Surrogate-model predictions

| formula | space group | case | method | result |
|---|---|---|---|---|
| Si2N2O | Cmc21 | one Cl atom in place of a host O atom directly beside Al at a site normally held by Si | estimated HSE06 | binding energy for Al_Si(-1) + Cl_O(-1) → Al_Si–Cl_O(-2) -0.39 eV |
| alpha-quartz GeO2 | P3121 | Si_Ge-Zr_Ge complex | estimated HSE06 | binding energy (positive if they attract) (between neutral defects) 0.06 eV |
| wurtzite GaN | - | substitutional Mn on the Ga sublattice beside a Lu atom occupying a Ga site | estimated HSE06 | binding energy in the neutral charge state 0.22 eV |
| β-Ga2O3 | C2/m | complex of an I_O substitution and an extra, interstitial F atom | ML-HSE06 | binding energy (positive if they attract) (I_O(+2) + F_i(0) → I_O–F_i(+2)) 1.46 eV |
| α-quartz SiO2 | P3221 | As_O substitutional defect with one As atom in place of a host Si atom as its nearest neighbour | ML-predicted HSE06 | equilibrium binding energy at the conduction band's bottom 0.32 eV |
| monoclinic HfO2 | P21/c | complex of an As_Hf substitution and a vacant Hf site | surrogate HSE06 | binding energy in the neutral charge state 2.46 eV |
| periclase (MgO) | - | Sn on Mg's site next to a vacancy of O | surrogate HSE06 | binding energy (positive if they attract) (Sn_Mg(+2) + v_O(+1) → Sn_Mg–v_O(+3)) -0.73 eV |
| α-Al2O3 | - | As on Al's site next to Hf on Al's site | ML-predicted HSE06 | charge-neutral pair binding energy 1.96 eV |
| bixbyite Y2O3 | - | complex of substitutional Cl on the O sublattice and an extra, interstitial Fe atom | ML-predicted HSE06 | complex binding energy for total charge +1 0.27 eV |
| monoclinic ZrO2 | - | Zr in place of one O atom beside a Ga_Zr substitution | ML-predicted HSE06 | energy gain upon Ga_Zr(-1) + Zr_O(0) → Ga_Zr–Zr_O(-1) 2.08 eV |
| zinc-blende GaAs | F-43m | Y in place of one Ga atom next to a N_i interstitial | surrogate HSE06 | binding energy with the Fermi level at mid-gap 0.36 eV |
| rutile SnO2 | P42/mnm | Ta at a site normally held by Sn and Mn at a site normally held by Sn side by side | ML-estimated HSE06 | binding energy (positive if they attract) (Fermi level at mid-gap) 0.22 eV |
| wurtzite ZnO | - | complex of a Ca_Zn substitution and a F atom at an interstitial site | estimated HSE06 | binding energy associated with Ca_Zn(0) + F_i(-1) → Ca_Zn–F_i(-1) 0.57 eV |
| bixbyite In2O3 | - | W on In's site next to interstitial Fe | estimated HSE06 | complex binding energy for total charge +3 0.09 eV |
| 4H-SiC | - | nearest-neighbor pair of N at a C site and a Mo_C substitution | estimated HSE06 | Fermi-level-dependent binding energy at the conduction band's bottom 0.81 eV |
| β-Si3N4 | - | first-neighbour pair formed by La substituting for Si and Li at a site normally held by Si | ML-estimated HSE06 | pair binding energy (La_Si(-1) + Li_Si(-1) → La_Si–Li_Si(-2)) 1.09 eV |